compound  symmetry  functional  heat of formation [eV/atom]
TiSi<sub>3</sub>Ge<sub>3</sub>IrO<sub>16</sub>  P2<sub>1</sub>/c  ML-r2SCAN  -2.30
CaH<sub>2</sub>At<sub>2</sub>  C2/m  ML-r2SCAN  -0.94